Task: estimate the ML-r²SCAN+rVV10 result for AlLi₂BS₄ [I4̄].
Answer: mh 1.0 m_0